Formula & Symmetry & Case & Functional & Remark & Result \\
\hline
BiFeS3 & #68 & - & ML-GW (G0W0 from r2SCAN) & - & estimated bandgap 0.99 eV \\
MgGaAlON2 & #36 & (100) facet & ML-r2SCAN & - & surface formation energy 1.73 J m-2 \\
Cr4SiO8 & F-43m & (110) surface & ML-r2SCAN & - & ionisation energy 5.44 eV \\
Sb2Te3 (diantimony tritelluride) & #166 & substitutional Cl on the Te site & ML-DD-RSH-CAM & further charges may be stable & (+/0) CTL above the VBM 0.36 eV \\
ZnSb2S4 & #12 & - & ML-HSE06 & - & ε_inf 8.3 \\
Fe4Co2SnPd3 & #187 & - & ML-r2SCAN & - & rigidity modulus 55 GPa \\
LiYMgBN3 & P3m1 & (11-20) surface, from the bulk band edges & ML-HSE06 & - & ionisation energy 4.27 eV \\
Ni(111)–YAlO3(010) interface & - & - & ML-r2SCAN+rVV10 with HSE06 band edges & - & electron Schottky barrier 4.12 eV \\